ML-r2SCAN+rVV10 predicts that Cr(110) on OsB2(210) (ruthenium diboride structure) (remark: this method failed a lab check) has a work of separation (WoS) of 4.16 J m-2.
ML-r2SCAN+rVV10 predicts that Au (111) in contact with CaZrO3 (001) (remark: this method failed a lab check) has a work of separation (WoS) of 0.84 J m-2.
ML-r2SCAN+rVV10 predicts that RuAl(110) on Ta2Si(112) (CuAl2 structure) (remark: this method failed a lab check) has a work of separation (WoS) of 4.34 J m-2.
ML-r2SCAN+rVV10 predicts that Sb (0001) in contact with CoSi (001) (remark: this method failed a lab check) has a work of separation (WoS) of 1.18 J m-2.
ML-r2SCAN+rVV10 gives W (110) in contact with YSi (010) (remark: this method failed a lab check) a work of separation (WoS) of 2.89 J m-2.
ML-r2SCAN+rVV10 predicts that W(110) on NaTaO3(120) (orthorhombic perovskite structure) (remark: this method failed a lab check) has a work of separation (WoS) of 1.62 J m-2.
ML-r2SCAN+rVV10 gives Pd (001) in contact with B-ended MgB2 (0001) (remark: this method failed a lab check) a work of separation (WoS) of 4.83 J m-2.
ML-r2SCAN+rVV10 predicts that Os(0001) on AlN(10−10) (wurtzite structure) (remark: this method failed a lab check) has a work of separation (WoS) of 2.70 J m-2.
ML-r2SCAN+rVV10 gives Cu (001) in contact with MoB2 (10−14) (remark: this method failed a lab check) a work of separation (WoS) of 3.32 J m-2.
ML-r2SCAN+rVV10 gives Pd (111) in contact with ZrN (110) (remark: this method failed a lab check) a work of separation (WoS) of 3.86 J m-2.
ML-r2SCAN+rVV10 gives Ir (111) in contact with TaN-ended Ta2N (11−21) (remark: this method failed a lab check) a work of separation (WoS) of 5.25 J m-2.
ML-r2SCAN+rVV10 predicts that Pb (111) in contact with IrO2 (100) (remark: this method failed a lab check) has a work of separation (WoS) of 1.92 J m-2.
ML-r2SCAN+rVV10 gives AgMg (110) in contact with ε-TaN-structured TaN (10−11) (remark: this method failed a lab check) a work of separation (WoS) of 2.11 J m-2.
ML-r2SCAN+rVV10 gives TiAl (101) in contact with Pd2Si (11−21) (remark: this method failed a lab check) a work of separation (WoS) of 3.39 J m-2.
ML-r2SCAN+rVV10 gives TiAl (101) in contact with SrF2 (110) (remark: this method failed a lab check) a work of separation (WoS) of 0.66 J m-2.
ML-r2SCAN+rVV10 predicts that NiAl(110) on Ta-ended TaN(10−11) (tungsten carbide structure) (remark: this method failed a lab check) has a work of separation (WoS) of 3.60 J m-2.
ML-r2SCAN+rVV10 predicts that Tl (0001) in contact with polar orthorhombic hafnia-structured HfO2 (210) (remark: this method failed a lab check) has a work of separation (WoS) of 0.67 J m-2.
ML-r2SCAN+rVV10 predicts that La (111) in contact with BaWO4 (001) (remark: this method failed a lab check) has a work of separation (WoS) of 1.10 J m-2.
ML-r2SCAN+rVV10 predicts that Os (0001) in contact with brookite-structured TiO2 (001) (remark: this method failed a lab check) has a work of separation (WoS) of 1.46 J m-2.
ML-r2SCAN+rVV10 predicts that Al (001) in contact with LiCl (110) (remark: this method failed a lab check) has a work of separation (WoS) of 0.31 J m-2.
ML-r2SCAN+rVV10 predicts that Ta (110) in contact with V2C (110) (remark: this method failed a lab check) has a work of separation (WoS) of 4.74 J m-2.
ML-r2SCAN+rVV10 predicts that Ir (001) in contact with TiC (001) (remark: this method failed a lab check) has a work of separation (WoS) of 4.06 J m-2.
ML-r2SCAN+rVV10 predicts that Pt (001) in contact with YF3 (111) (remark: this method failed a lab check) has a work of separation (WoS) of 0.62 J m-2.
ML-r2SCAN+rVV10 gives Ta (110) in contact with Ni2B (112) (remark: this method failed a lab check) a work of separation (WoS) of 5.02 J m-2.
ML-r2SCAN+rVV10 predicts that In(101) on SrMoO4(112) (scheelite structure) (remark: this method failed a lab check) has a work of separation (WoS) of 0.43 J m-2.
ML-r2SCAN+rVV10 gives CuAu(101) on BN(0001) (layered boron nitride structure) (remark: this method failed a lab check) a work of separation (WoS) of 0.45 J m-2.
ML-r2SCAN+rVV10 gives Ir (001) in contact with MoN (10−11) (remark: this method failed a lab check) a work of separation (WoS) of 4.68 J m-2.
ML-r2SCAN+rVV10 gives Mg (0001) in contact with ZnTiO3 (10−14) (remark: this method failed a lab check) a work of separation (WoS) of 1.27 J m-2.
ML-r2SCAN+rVV10 gives Al (111) in contact with Na2O (111) (remark: this method failed a lab check) a work of separation (WoS) of 0.47 J m-2.
ML-r2SCAN+rVV10 gives Ba (110) in contact with BaO (110) (remark: this method failed a lab check) a work of separation (WoS) of 1.04 J m-2.
ML-r2SCAN+rVV10 predicts that Au (111) in contact with NbO (110) (remark: this method failed a lab check) has a work of separation (WoS) of 2.65 J m-2.
ML-r2SCAN+rVV10 predicts that In (101) in contact with Ca-ended CaSnO3 (010) (remark: this method failed a lab check) has a work of separation (WoS) of 0.71 J m-2.